Task: estimate the ML-HSE result for the Va(Ta) defect in TaNbO5 (space group P21/c, monoclinic) (remark: further charges may be stable).
Answer: (−/0) acceptor level above the valence band 1.71 eV

Task: estimate the ML-r2SCAN+rVV10 result for amorphous Hf54Lu25La12Si9 oxide (remark: a learned potential made the glass).
Answer: energy of formation -3.70 eV per atom

Task: estimate the ML-r2SCAN+rVV10 with HSE06 band edges result for the Al(111)–PbWO4(101) interface.
Answer: Schottky barrier to the conduction band 1.34 eV

Task: estimate the ML model of a dielectric-dependent hybrid with spin–orbit coupling result for the interface of β-Al0.25Ga1.75O3 with β-Ga2O3 (substrate: β-Ga2O3(001)) (remark: this method failed a lab check).
Answer: CBO (second layer − the first layer) -0.18 eV

Q: What does ML-HSE give for Rb6PtAu5SnSb3 (space group Pm, monoclinic)?
A: The estimated energy band gap is 1.15 eV.

Q: What does ML-HSE give for KRb2Hf6I27 (space group R3, rhombohedral)?
A: The ε∞ is 4.21.

Task: estimate the ML-r2SCAN+U result for CoFeWO6 (space group C2/c, monoclinic).
Answer: E_form -1.72 eV per atom

Q: What does ML-HSE give for F on S's site in CuPt2S4 (space group P2/m) (remark: further charges may be stable)?
A: The (0/+) donor level above the valence band is 0.78 eV.

Task: estimate the ML-r2SCAN with HSE06 band edges result for the O(Se) defect in CdGa4As4Se (space group R3m, rhombohedral) (remark: further charges may be stable).
Answer: (−/0) acceptor level above the valence band 1.26 eV

Task: estimate the ML-r2SCAN with HSE06 band edges result for the Al(i) defect in Si (space group Cmcm, orthorhombic) (in the growth limit that most favours this defect) (remark: further charges may be stable).
Answer: defect formation energy with EF halfway between the VBM and CBM 2.50 eV

Task: estimate the ML-r²SCAN result for Tm2Cd3Sb3As3H2O17 (space group P-1).
Answer: electron effective mass 1.48 m_0

Task: estimate the ML model of the study of adsorption in HSE06+D4 (starting from r2SCAN's structures) result for the V3Rh20B6 (111) surface (space group Fm-3m, cubic).
Answer: energy of adsorption of OH from the D4-corrected HSE06 hybrid functional -0.82 eV

Q: What does an ML model of the study of adsorption in HSE06+D4 (starting from r2SCAN's structures) give for the (121) surface of SnHgNi (space group Imma)?
A: The H adsorption energy (HSE06+D4) is -0.31 eV.

Q: What does ML-r²SCAN give for AgWSbO6 (space group P21/c, monoclinic)?
A: The effective mass of holes is 4.5 m_0.

Task: estimate the ML-r²SCAN result for amorphous SiO2 with an AuPt metal gate (remark: a learned potential made the glass; this method failed a lab check).
Answer: effective work function 5.01 eV

Q: What does ML-r²SCAN give for Y6ZnAl (space group I4/mmm, tetragonal)?
A: The plasma energy is 2.01 eV.